At the ML-DFT-r2SCAN level, a largely disordered Al3Pt gate electrode on ZrO2 (remark: a learned potential made the glass) shows an unrelaxed work of separation of 2.54 J/m².